Machine-learning estimates, not calculations

At the ML-estimated r2SCAN+rVV10 level, BaSiO3(001)/LiI(111) shows a work of separation of 0.7 J/m².